Surrogate-model predictions

[estimated r2SCAN+rVV10] cubic BaNbO3(110) on a tetragonal Sn(110) substrate: work of separation = 1 J/m²
[estimated r2SCAN+rVV10] cubic GaSb(110) on a rhombohedral CaPtF6(11-20) substrate: work of separation = 0.74 J/m²
[estimated r2SCAN+rVV10] Na(110) on a PtCoO2(01−12) substrate (remark: this method has passed no lab check, and failed one on pairs that react): work of separation = 1.54 J/m²
[estimated r2SCAN+rVV10] tetragonal MnPt(101) on a rhombohedral MoS2(0001) substrate (remark: this method failed a lab check: work of separation): work of separation = 0.95 J/m²
[estimated r2SCAN+rVV10] hexagonal YB2(10-11) on a cubic PbTe(100) substrate (remark: this method failed a lab check: work of separation): work of separation = 1.43 J/m²
[estimated r2SCAN+rVV10] Ru(0001) on a CaMoO4(112) substrate (remark: this method failed a lab check: a work of adhesion's change between two substrates): work of separation = 1.03 J/m²
[estimated r2SCAN+rVV10] orthorhombic Sr2GeSe4(010) on a tetragonal ZrO2(001) substrate: work of separation = 0.64 J/m²
[estimated r2SCAN+rVV10] tetragonal WSi2(101) on a cubic YbPd(111) substrate: work of separation = 3.14 J/m²